C8H9Cl2NO4 (P-1) by ML-r2SCAN meta-GGA -> density of states effective mass of holes 8.2 mₑ
C13H12ClSb3O3Se (P-1) by ML-r2SCAN with spin–orbit coupling -> valence-band spin-splitting coefficient α 0.0000 eV Å
Hf2ZrGe (Cmcm) by ML-r2SCAN meta-GGA -> figure of merit ρ0λ 17.1 ×10⁻¹⁶ Ω m²
CaIn5FeCuBiN2 (P4/mmm) by ML-r2SCAN meta-GGA -> min(E_non-FM) − EFM -63 meV per magnetic atom
TlAgNpSe3 (Cmcm), (112) surface, from the bulk band edges by ML-r2SCAN+rVV10 -> CBM depth below vacuum 4.56 eV
K3Ca18P6Br3F2 (Fd-3m) by ML-r2SCAN+rVV10 -> imaginary part of the dielectric constant due to interband transitions at 1 eV 6.9
Ti4Ni2Pt (R-3m) by ML-r2SCAN meta-GGA -> CIELAB lightness L* 74.7
Sc4GaSi3 (Pmm2) by ML-r2SCAN meta-GGA -> RMS Fermi velocity 3.94 ×10⁵ m/s